Calculated results with some random noise added

Within approximate DFT-HSE06, a Zr dopant on a Si site paired with a C dopant on an O site in α-quartz silica (remark: C_O–Zr_Si(+2) may not be converged; the host may rearrange around C_O–Zr_Si(+1)) is found to have a (+2/+1) charge transition level above the VBM of 2.31 eV.

Cl on C's site next to interstitial O in 4H-SiC [P63mc] was studied in approximate DFT-HSE06, where its acceptor ionization energy (0/−1) equals 2.94 eV.